A fitted model's guesses for real and hypothetical materials (not simulated directly)

With ML-r²SCAN, we obtain for trigonal barium cuprate (P3_121) an E(lowest non-FM order) − E(FM) of -1 meV per magnetic atom.